Estimates, from a fitted model

For each compound: ML-estimated thermal conductivity k [W/(m K)]; ML-estimated Debye temperature θ_D [kelvins]; ML-estimated bulk modulus [GPa]; ML-estimated ΔH_f [eV/at.]
Mg2Ge0.7Si0.3: 3.88, 498, 54, -0.33
Mg₃.₇₅Zn₀.₂₅VO₅ (I4/m, No. 87): 7.6, 801, 165, -2.86
Sr₀.₁₈Pb₀.₈₂F₂: 0.82, 232, 61, -2.68
AsSe3Y3: 2.26, 275, 58, -1.99
Ag₂CaAs₂O₇: 1.41, 299, 74, -1.56
BaGa₂PtSe₆: 0.70, 199, 38.1, -0.95
Nb₂Ge₀.₅₉Se₀.₄₁B: 23.4, 497, 195, -0.76
MgSnSb₂ (I4̄2d, No. 122): 3.96, 218, 43.6, -0.21
TiPbO₄: 5.4, 433, 178, -2.09
GeC: 536, 741, 198, 0.12
Zn₀.₂₄Sn₀.₇₆S: 0.97, 229, 35.7, -0.57
LiPrSe₂: 1.68, 246, 42.7, -1.90
Er5AlNi2: 3.39, 208, 64, -0.41
BaMnNi₂O₅: 2.35, 388, 115, -1.95
Li₃CdGeAs₃: 2.61, 300, 47.1, -0.48
Zn10GeAs8: 2.56, 284, 66, -0.27
CdAlAsSe: 5.1, 258, 65, -0.67
GeS₄Ta₄: 2.33, 279, 111, -0.95
In₀.₄₈₅₁Sb₀.₀₅₃₉Nb₃Te₄: 1.50, 210, 74, -0.53
Mg0.989Ag0.011Te: 5.4, 197, 39.1, -1.07
Ba₂ZnBrO₂: 1.31, 212, 46.5, -2.54
KNb₂As₂: 9.0, 234, 54, -0.62
Mg₂Ge₀.₈₄Si₀.₁₆: 3.98, 493, 54, -0.34
BeBiCl₅: 0.67, 164, 15.8, -1.26